At the ML-hybrid DFT (HSE06) level, KRbInBr3 (C2/c) shows an estimated Eg of 3.58 eV.